These calculated values have been blurred a little, so none is exact

With approximate HSE06, we obtain for Ca on the Al site paired with Ga in place of one Al atom in w-AlN a ε(0/-1) referenced to the valence band edge of 1.28 eV. Calculations on Si at a Hf site in monoclinic HfO2 with approximate HSE06 (remark: some electrons of Si_Hf(-2) may be the host's own) yield a transition level for -1/-2 relative to the VBM of 5.21 eV. With approximate HSE06, we obtain for S on the O site next to a H atom at an interstitial site in beta-Ga2O3 a transition level above valence band (+3/+1) of 1.59 eV. Calculations on Y on Ge's site next to a vacancy of O in quartz-type GeO2 with approximate HSE06 (remark: the host may rearrange around Y_Ge–v_O(-1)) yield a ε(+1/-1) − E_V of 3.98 eV. Calculations on a single Sc atom replacing Si immediately neighbouring substitutional Be on the Si site in 4H-SiC with approximate HSE06 (remark: Be_Si–Sc_Si can rearrange into a lower defect) yield a transition level for 0/-1 relative to the VBM of 0.92 eV. With approximate HSE06, we obtain for a F_O substitution in alpha-Al2O3 a transition level above valence band (+1/-1) of 7.54 eV. Calculations on the Mg_Si-P_Si pair in alpha-quartz SiO2 (P3221) with approximate HSE06 (remark: the host may rearrange around Mg_Si–P_Si(+1)) yield a position of the +1/0 level above the VBM of 0.91 eV. With approximate HSE06, we obtain for a complex of a Ga_In substitution and zinc at an indium site in bixbyite In2O3 (Ia-3) a transition level above valence band (0/-1) of 1.17 eV. With approximate HSE06, we obtain for Sb at a Si site paired with a Si interstitial in diamond cubic Si (remark: Sb_Si–Si_i(+1) is lower with its parts further apart) a transition level for +1/0 relative to the VBM of 0.21 eV. With approximate HSE06, we obtain for a nitrogen vacancy beside an Al_Ga substitution in wurtzite GaN (P63mc) a transition level above valence band (+3/+1) of 0.04 eV.